Within ML-r2SCAN meta-GGA, ScNb(PO4)2(SO4) (Cc) is found to have a predicted band gap of 3.1 eV.

tetragonal CuK₂Br₄ (P4/mmm, tetragonal) was studied in ML-r²SCAN+rVV10, where its predicted band gap equals 0.8 eV.

Within ML-r2SCAN meta-GGA, Au4SnSb2 (C2/c) is found to have a predicted band gap of 0.0 eV.

cubic Sc₂AgS₄ (Fd-3m, cubic) was studied in ML-r2SCAN meta-GGA, where its predicted band gap equals 0.0 eV.